Machine-learning estimates, not calculations

zinc-blende GaAs (F-43m), Se on As's site next to a vacancy of Ga; ML-predicted HSE06 (remark: shallow levels aren't counted); (0/-1) charge transition level above the VBM: 0.23 eV
zinc-blende SiC, (Ga_C + Zr_C) complex; ML-estimated HSE06 (remark: shallow levels aren't counted); (0/-1) charge transition level above the VBM: 1.93 eV